# Output of a DFT surrogate (not first-principles results)

We ran ML-r2SCAN+rVV10 on bilayer Mn3Si4O10(OH)2 (remark: this method failed a lab check) and found that its interfacial work of separation is 0.316 J/m^2. When PdSeS (2L) is calculated with ML-r2SCAN+rVV10 (remark: this method failed a lab check), the interfacial work of separation is 0.413 J/m^2. We ran ML-r2SCAN+rVV10 on bilayer NiPTe3 (remark: this method failed a lab check) and found that its interfacial work of separation is 0.317 J/m^2. When NbNiTe₅ (2L) is calculated with ML-r2SCAN+rVV10 (remark: this method failed a lab check), the interfacial work of separation is 0.351 J/m^2. When BaSbSe₂F (2L) is calculated with ML-r2SCAN+rVV10 (remark: this method failed a lab check), the interfacial work of separation is 0.332 J/m^2. When two-layer HfNCl (bulk space group 59) is calculated with ML-r2SCAN+rVV10 (remark: this method failed a lab check), the interfacial work of separation is 0.251 J/m^2. When NbNiSe₂ (2L) is calculated with ML-r2SCAN+rVV10 (remark: this method failed a lab check), the interfacial work of separation is 0.372 J/m^2. When CoSb₂O₃Cl₂ (2L) is calculated with ML-r2SCAN+rVV10 (remark: this method failed a lab check), the interfacial work of separation is 0.301 J/m^2. When SnSe (2L) is calculated with ML-r2SCAN+rVV10 (remark: this method failed a lab check), the interfacial work of separation is 0.494 J/m^2. We ran ML-r2SCAN+rVV10 on Ga₂PO₅(OAg) (2L) (remark: this method failed a lab check) and found that its interfacial work of separation is 0.373 J/m^2. When Cu₃Se₂O₆Cl₂ (2L) is calculated with ML-r2SCAN+rVV10 (remark: this method failed a lab check), the interfacial work of separation is 0.270 J/m^2. We ran ML-r2SCAN+rVV10 on bilayer AuI (remark: this method failed a lab check) and found that its interfacial work of separation is 0.262 J/m^2. When HfNBr (2L) is calculated with ML-r2SCAN+rVV10 (remark: this method failed a lab check), the interfacial work of separation is 0.254 J/m^2. We ran ML-r2SCAN+rVV10 on CsHg₅Cl₁₁ (2L) (remark: this method failed a lab check) and found that its interfacial work of separation is 0.375 J/m^2. We ran ML-r2SCAN+rVV10 on bilayer CuSeBr (remark: this method failed a lab check) and found that its interfacial work of separation is 0.303 J/m^2. When two-layer HfNBr (bulk space group 59) is calculated with ML-r2SCAN+rVV10 (remark: this method failed a lab check), the interfacial work of separation is 0.254 J/m^2.